cubic Sc3Au3Sb4 (#220) was studied in ML-r2SCAN+rVV10 (remark: without LO-TO splitting), where its highest phonon wavenumber at q = 0 (without LO–TO splitting) equals 211 cm^-1.